Estimates, from a fitted model

The accepted ML-estimated high-frequency dielectric constant of Rh6Hg3RuSe14 is 15. The accepted ML-estimated high-frequency dielectric constant of BiLi0.05B2.95O6 is 2.7. The accepted ML-estimated high-frequency dielectric constant of Al0.87Ga0.13N is 4.3. The accepted ML-estimated high-frequency dielectric constant of Mg1.96SiS0.04 is 15.